Predictions of a model fitted to DFT for known or invented materials

Calculations on amorphous calcium-tungsten-boron (81 at.% Ca, 2 at.% W and 17 at.% B) with ML-DFT-r2SCAN (remark: a learned potential made the glass; the modulus is about 15% above a fully relaxed glass's) yield a Young's modulus of elasticity of 19 GPa.
With ML-r2SCAN+rVV10, we obtain for melt-quenched amorphous Si$_{28.1}$B$_{3.4}$Hf$_{2.4}$O$_{66.1}$ (remark: a learned potential made the glass) a Young's modulus of elasticity of 62 GPa.